Machine-learning estimates, not calculations

When a carbon–lithium defect pair (Cᵢ–Liᵢ) in m-HfO₂ is calculated with ML-HSE06 (remark: shallow levels aren't counted), the transition level above valence band (+5/+3) is 2.63 eV.